Estimates, from a fitted model

# ML-estimated Debye temperature Θ_D [K]; ML-estimated bulk modulus [gigapascals]
Ga5LiMg4Se12 is 235, 40.9
Al1.4Co0.6 is 600, 136
Co2Cr is 558, 209
K2B3TaO8 is 387, 48.1
PrRhSn5 is 230, 77
CeMgSi2 is 371, 79
CeNi2Sb2 is 252, 89
Mg3Si2Sr is 463, 52
Mo6Pd6C is 381, 277
Fe2P2S is 650, 151
Ca0.65Sr0.35Pd3P is 231, 113
K3CaCo2Sb3 is 189, 26.5
Bi6Ca5Ga2 is 175, 40.9
PbTe0.94Sn0.06 [No. 225] is 170, 40.8
CaLaPdO4 is 405, 131
O3.42Ir0.58 is 208, 16.3